Machine-learning estimates, not calculations

Within estimated r2SCAN+rVV10, hexagonal NiAs(10-11) deposited on trigonal Ag₂F(10-10) is found to have a work of separation (WoS) of 1.74 J/m^2.

cubic Mo(100) deposited on cubic YSe(100) was studied in estimated r2SCAN+rVV10, where its work of separation (WoS) equals 2.13 J/m^2.

trigonal CaZn₂As₂(0001) deposited on tetragonal KAgO(110) was studied in estimated r2SCAN+rVV10, where its work of separation (WoS) equals 0.63 J/m^2.

P-4m2 HgCdTe2(112) [zincblende (110)] on Cmcm Ta3N5(001) was studied in estimated r2SCAN+rVV10, where its work of separation (WoS) equals 0.54 J/m^2.

Within estimated r2SCAN+rVV10, hexagonal Nb₂GaC(0001) deposited on cubic AlAs(110) (remark: this method failed a lab check: work of separation) is found to have a work of separation (WoS) of 2.91 J/m^2.

orthorhombic Ag₃Sn(001) deposited on W(100) (Im-3m) was studied in estimated r2SCAN+rVV10, where its work of separation (WoS) equals 3.43 J/m^2.

Fm-3m Al(111) on Ibam SiSe2(100) was studied in estimated r2SCAN+rVV10 (remark: this method failed a lab check: work of separation), where its work of separation (WoS) equals 0.22 J/m^2.

tetragonal Ba₂ZrS₄(001) deposited on cubic MgS(100) was studied in estimated r2SCAN+rVV10, where its work of separation (WoS) equals 0.48 J/m^2.

cubic V₃Si(111) deposited on rhombohedral GeSb₂Te₄(0001) was studied in estimated r2SCAN+rVV10 (remark: this method failed a lab check: work of separation), where its work of separation (WoS) equals 2.71 J/m^2.

cubic ZnCr₂O₄(100) deposited on tetragonal ThCl₄(001) was studied in estimated r2SCAN+rVV10, where its work of separation (WoS) equals 1.13 J/m^2.

tetragonal NbRu(101) deposited on monoclinic TaTe₂(20-1) was studied in estimated r2SCAN+rVV10, where its work of separation (WoS) equals 1.74 J/m^2.

cubic TlBr(100) deposited on SiO₂(001) (I-42d) was studied in estimated r2SCAN+rVV10, where its work of separation (WoS) equals 0.49 J/m^2.

cubic GeTe(110) deposited on tetragonal MgF₂(110) was studied in estimated r2SCAN+rVV10, where its work of separation (WoS) equals 0.27 J/m^2.

cubic Yb(100) deposited on orthorhombic HfGe₂(021) was studied in estimated r2SCAN+rVV10, where its work of separation (WoS) equals 2.27 J/m^2.

Within estimated r2SCAN+rVV10, P21/c Co2Al9(001) on P63/mmc CuS(0001) is found to have a work of separation (WoS) of 1.9 J/m^2.

Within estimated r2SCAN+rVV10, tetragonal OsAl₂(110) deposited on hexagonal BeO(10-10) is found to have a work of separation (WoS) of 1.63 J/m^2.

Within estimated r2SCAN+rVV10, orthorhombic Pd₇Se₄(100) deposited on tetragonal CaZnF₄(001) (remark: this method failed a lab check: work of separation) is found to have a work of separation (WoS) of 0.54 J/m^2.

rhombohedral KErS₂(0001) deposited on orthorhombic Ta₃N₅(001) was studied in estimated r2SCAN+rVV10, where its work of separation (WoS) equals 0.6 J/m^2.

Within estimated r2SCAN+rVV10, rhombohedral RbErO₂(0001) deposited on trigonal MgBr₂(0001) is found to have a work of separation (WoS) of 0.19 J/m^2.

P63/mmc Nb2GaC(0001) on Pm-3m NdHg(100) was studied in estimated r2SCAN+rVV10, where its work of separation (WoS) equals 3.04 J/m^2.

cubic Pb(100) deposited on cubic NaI(100) was studied in estimated r2SCAN+rVV10 (remark: this method failed a lab check: work of separation), where its work of separation (WoS) equals 0.26 J/m^2.

Within estimated r2SCAN+rVV10, orthorhombic HfGe₂(010) deposited on hexagonal Zr₅Si₃(10-10) is found to have a work of separation (WoS) of 3.86 J/m^2.

CoAl(110) on Mo2N(001) (anti-anatase structure) was studied in estimated r2SCAN+rVV10 (remark: this method has passed no lab check, and failed one on pairs that react), where its interfacial cleavage energy equals 3.49 J/m^2.

Within estimated r2SCAN+rVV10, orthorhombic ScGe₂(010) deposited on cubic Nb₃Pt(111) is found to have a work of separation (WoS) of 3.83 J/m^2.

hexagonal HfB₂(0001) deposited on cubic Ta(111) was studied in estimated r2SCAN+rVV10, where its work of separation (WoS) equals 5.5 J/m^2.

cubic V₃Si(100) deposited on cubic MgPd(110) was studied in estimated r2SCAN+rVV10, where its work of separation (WoS) equals 3.01 J/m^2.

Within estimated r2SCAN+rVV10, cubic YIr₂(110) deposited on cubic NbRh₃(100) is found to have a work of separation (WoS) of 4.49 J/m^2.

orthorhombic NiGe(101) deposited on cubic GaAs(111)A was studied in estimated r2SCAN+rVV10 (remark: this method failed a lab check: work of separation), where its work of separation (WoS) equals 1.66 J/m^2.

Within estimated r2SCAN+rVV10, P63/mmc CuAlO2(10-10) on Pbam PbZrO3(001) is found to have a work of separation (WoS) of 1.12 J/m^2.

Within estimated r2SCAN+rVV10, orthorhombic YGe(010) deposited on rhombohedral YOF(01-12) (remark: this method failed a lab check: work of separation) is found to have a work of separation (WoS) of 1.06 J/m^2.

cubic ThP(100) deposited on rhombohedral RbPrSe₂(10-11) was studied in estimated r2SCAN+rVV10 (remark: this method failed a lab check: work of separation), where its work of separation (WoS) equals 0.5 J/m^2.

hexagonal Zr₅Si₃(10-11) deposited on cubic SnTe(111) was studied in estimated r2SCAN+rVV10 (remark: this method failed a lab check: work of separation), where its work of separation (WoS) equals 2.17 J/m^2.